Estimated by a model fitted to DFT

When Sn on Hf's site next to interstitial K in HfO2 in Pca21 is calculated with ML-predicted HSE, the pair binding energy ((Sn_Hf–K_i)^• formed from Sn_Hf^× + K_i^•, > 0 is attractive) is 0.26 eV.